Calculated results with some random noise added

| crystal | space group | case | method | remark | result |
|---|---|---|---|---|---|
| baddeleyite-type hafnium(IV) oxide | - | nearest-neighbor C_O–Y_Hf pair | approximate HSE06 | - | binding energy (C_O⁺ + Y_Hf⁻ ⇌ (C_O–Y_Hf)⁰, energy released on pairing) 0.49 eV |
| hafnium zirconate | Pc, monoclinic | nearest-neighbor Hᵢ–Oᵢ pair, ordered alloy | approximate HSE06 | - | charge-state transition level (-/3-) referenced to the VBM 4.15 eV |
| wurtzite BeO | P63mc | vacancy of O next to a vacancy of O | approximate HSE06 | v_O–v_O(-4) may not be converged; some electrons of v_O(-4) may be the host's own; v_O(-4) has rearranged away from the named sites; v_O(-4) may not be converged; the host may rearrange around v_O(-4) | binding energy (EF at the CBM, energy released on pairing) -2.3 eV |
| cadmium(II) telluride | - | nearest-neighbor Cl_Te–V_Cd pair | approximate HSE06 | - | binding energy (EF at midgap, energy released on pairing) 0.72 eV |
| cubic diamond (carbon) | - | nearest-neighbor As_C–B_C pair | approximate HSE06 | - | binding energy (As_C⁺ + B_C⁻ ⇌ (As_C–B_C)⁰, energy released on pairing) 1.02 eV |
| 4H-SiC | P63mc | Ti on Si's site next to interstitial O | approximate HSE06 | - | binding energy (Ti_Si⁰ + Oᵢ⁺ ⇌ (Ti_Si–Oᵢ)⁺, energy released on pairing) 0.8 eV |
| elemental silicon | - | nearest-neighbor Sb_Si–Siᵢ pair | approximate HSE06 | - | charge-state transition level (3+/2+) referenced to the VBM 0.41 eV |
| α-quartz silicon(IV) oxide | P3₂21, trigonal | nearest-neighbor Zr_Si–Oᵢ pair | approximate HSE06 | - | binding energy (Zr_Si⁰ + Oᵢ⁺ + h⁺ ⇌ (Zr_Si–Oᵢ)²⁺, energy released on pairing) 1.7 eV |
| gallium mononitride | - | nearest-neighbor Ge_Ga–Nᵢ pair | approximate HSE06 | - | binding energy (EF at the CBM, energy released on pairing) 1.01 eV |
| hexagonal lanthanum sesquioxide | P-3m1, trigonal | V_O-mediated C_O diffusion, charge state 0 | approximate HSE06 | - | ΔEm for migration in the (0 0 1) plane 0.99 eV |
| gallium monoarsenide | - | nearest-neighbor Be_Ga–Sn_Ga pair | approximate HSE06 | - | binding energy (EF at midgap, energy released on pairing) 0.78 eV |
| fluorite-type calcium difluoride | Fm-3m, cubic | V_Ca-mediated Ni_Ca diffusion, charge state -2, unpaired electrons: 2 | approximate HSE06 | - | three-dimensional migration energy 1.57 eV |
| monoclinic gallium sesquioxide | - | nearest-neighbor S_O–Oᵢ pair | approximate HSE06 | S_O–O_i(+2) has rearranged away from the named sites | binding energy (EF at midgap, energy released on pairing) 1.74 eV |
| WSe2 | P63/mmc | As migration by the interstitial mechanism, bulk 2H, charge +1, unpaired electrons: 2 | approximate HSE06 | r2SCAN's barrier changed by -0.17 eV from the smaller supercell to the larger, so it may not be converged in the cell's size | ΔEm for migration in the (0 0 1) plane 0.51 eV |
| alpha-aluminum(III) oxide | - | Hf_Al defect | approximate HSE06 | - | charge-state transition level (+/0) referenced to the VBM 6.33 eV |
| zinc-blende boron nitride | - | nearest-neighbor Be_B–Mg_B pair | approximate HSE06 | - | binding energy (EF at the VBM, energy released on pairing) 0.43 eV |
| alpha-quartz germanium(IV) oxide | P3₁21, trigonal | nearest-neighbor Al_Ge–N_O pair | approximate HSE06 | Al_Ge–N_O(+2) has rearranged away from the named sites; the host may rearrange around Al_Ge–N_O(+2) | charge-state transition level (2+/+) referenced to the VBM 1.31 eV |
| alpha-tin(II) oxide | P4/nmm, tetragonal | nearest-neighbor N_O–V_O pair | approximate HSE06 | - | binding energy (N_O⁻ + V_O⁰ ⇌ (N_O–V_O)⁻, energy released on pairing) -0.21 eV |
| sinoite (disilicon dinitride oxide) | - | nearest-neighbor F_O–V_N pair | approximate HSE06 | F_O–v_N(0) can rearrange into a lower defect; F_O–v_N can rearrange into a lower defect | charge-state transition level (2+/0) under the CBM 4.47 eV |
| zinc monoxide | - | nearest-neighbor Cu_Zn–F_O pair | approximate HSE06 | - | binding energy (Cu_Zn⁰ + F_O⁺ ⇌ (Cu_Zn–F_O)⁺, energy released on pairing) 0.59 eV |
| baddeleyite (zirconium(IV) oxide) | - | nearest-neighbor Sr_Zr–Y_Zr pair | approximate HSE06 | the host may rearrange around Sr_Zr–Y_Zr(0); the host may rearrange around Sr_Zr(0) | binding energy (neutral pair from neutral constituents, energy released on pairing) 1.12 eV |
| beta-trisilicon tetranitride | - | nearest-neighbor B_Si–P_Si pair | approximate HSE06 | - | binding energy (B_Si⁰ + P_Si⁺ ⇌ (B_Si–P_Si)⁺, energy released on pairing) 0.62 eV |
| zinc telluride | - | Ta hopping between interstitial positions, charge state +2, unpaired electrons: 3 | approximate r2SCAN | The search reached its limit of time before it had tried every likely hop, so a lower path is likelier than usual; If the spin changes on the way, to 1 unpaired electrons, the barrier in r2SCAN could be as low as 1.74 eV | three-dimensional migration energy 1.61 eV |
| indium gallium zinc oxide | P2/m, monoclinic | nearest-neighbor Hf_In–Fᵢ pair, ordered alloy | approximate HSE06 | Hf_In–F_i(+2) can rearrange into a lower defect; the host may rearrange around Hf_In–F_i(+1); Hf_In–F_i can rearrange into a lower defect | charge-state transition level (2+/+) referenced to the VBM 0.11 eV |
| rhombohedral lanthanum aluminium oxide | R-3c, rhombohedral | nearest-neighbor Sr_La–Hᵢ pair | approximate HSE06 | - | charge-state transition level (0/2-) referenced to the VBM 4.55 eV |
| tetragonal strontium titanium trioxide | I4/mcm, tetragonal | Au hopping between interstitial positions, charge state +3 | approximate r2SCAN | r2SCAN's barrier changed by -0.31 eV from the smaller supercell to the larger, so it may not be converged in the cell's size | three-dimensional migration energy 2.8 eV |
| nickel | - | V_Ni-mediated Ti_Ni diffusion | approximate r2SCAN | - | three-dimensional migration energy 1.02 eV |
| aluminium arsenide | - | K hopping between interstitial positions, charge state +1 | approximate r2SCAN | - | three-dimensional migration energy 1.25 eV |
| GaSb | F-43m | N migration by the interstitial mechanism, zinc-blende, charge -1 | approximate HSE06 | r2SCAN's barrier changed by -0.35 eV from the smaller supercell to the larger, so it may not be converged in the cell's size; The final single points moved r2SCAN's barrier by +0.31 eV, so it depends on the k-points, or on which electronic state a run finds | three-dimensional migration energy 1.71 eV |
| wurtzite AlN | P63mc | Mg on Al's site next to a vacancy of Al | approximate HSE06 | Mg_Al–v_Al can rearrange into a lower defect | charge-state transition level (2-/3-) referenced to the VBM 3.16 eV |
| gallium monophosphide | - | nearest-neighbor Mg_Ga–Hᵢ pair | approximate HSE06 | - | binding energy (EF at midgap, energy released on pairing) 0.73 eV |
| diamond-cubic Ge | Fd-3m | Ga on Ge's site next to Sn on Ge's site | approximate HSE06 | - | binding energy (Ga_Ge⁻ + Sn_Ge⁰ ⇌ (Ga_Ge–Sn_Ge)⁻, energy released on pairing) -0.19 eV |